1. CaAg2Zn (space group Fm-3m): ML-r2SCAN estimated VBM–CBM gap 0.0 eV
2. KBaSbS₄ (space group C222₁): ML-HSE06 estimated VBM–CBM gap 3.0 eV
3. Li₄AgCu₃F₁₂(100) surface (space group Im-3): ML-RPBE DFT-RPBE adsorption energy E_ads of N 2.9 eV
4. HfAgSb₈Ru₂Pt₆ (space group P2): ML-r2SCAN estimated VBM–CBM gap 0.0 eV
5. Ba2PuZrO6 (space group P21/c): ML-r2SCAN high-frequency dielectric constant 4.7
6. MgSc₅O₈ (space group R-3m): ML-r2SCAN intrinsic resistivity at 300 K 75 μΩ·cm
7. Ca₂Hf₃O₈ (space group C2/m), Ca interstitial migration, ion charge: 1, path: the easiest: ML-r²SCAN on a learned potential's paths diffusion barrier 1.4 eV
8. Co₂GaF₇ (space group C2/c): ML-r²SCAN+U (remark: without LO-TO splitting) highest optical phonon frequency at Γ 597 cm⁻¹
9. non-crystalline Ta-Hf-Nb-O (cation ratio Ta:Hf:Nb = 64:28:8): ML-r²SCAN+rVV10 (remark: a learned potential made the glass) gravimetric density 7.7 g/cm³
10. Sr₃YMg₈(PO₄)₈ (space group P3): ML-PBE0 estimated VBM–CBM gap 1.8 eV
11. SrY4Si3O13 (space group P63), O vacancy: ML-r²SCAN with HSE06 band edges (remark: further charges may be stable) ε(+1/0) − E_v 4.2 eV
12. LaAuO₂ (space group P6₃/mmc): ML-r2SCAN CBM effective mass 0.7 m_0